The numbers that follow are not calculations or measurements: all are machine-learned estimates of what the specified method would give. Some random noise has been added.

We consider the Na interstitial attached to a monovacancy with three Zn substituted in its first shell in silicon, for which the ML-HSE06 sequential binding energy (energy with which the preformed neutral cluster holds one further neutral interstitial) is 3.2 eV.
Using ML-HSE06, we find that the binding energy of the added interstitial for one N atom in an interstitial position held at a vacancy decorated with three Sn on adjacent substitutional sites in germanium (remark: all defects neutral) is about 3.0 eV.
Next is Zr on the Si sublattice and S at an interstitial site in adjacent positions in the Si lattice, where ML-HSE06 puts the binding energy (cost of moving the two defects far apart, all species neutral) at about 2.26 eV.
In ML-HSE06, the association energy (energy released on pairing, with all species neutral) associated with the nearest-neighbour pair of S at an interstitial site and the Ag-on-Si substitution in SiGe is about 0.8 eV.
Note on an extra Mn atom between lattice sites immediately neighbouring Mn at a site normally held by Si in Si (remark: all defects neutral): pairwise binding energy with ML-HSE06 is 1.89 eV.
With exchange and correlation described by ML-HSE06, the pairwise binding energy for a pair of adjacent defects in SiGe, ordered as zinc blende (the real alloy is random) comprising substitutional Zr on the Ge site and one Re atom in place of a host Ge atom (remark: all defects neutral) is 0.6 eV.
